Surrogate-model predictions

compound & functional & remark & interface separation energy [J/m^2] \\
\hline
orthorhombic Zr3AlN (010)/cubic NaF (100) junction & surrogate r2SCAN+rVV10 & this method failed a lab check: work of separation & 0.8 \\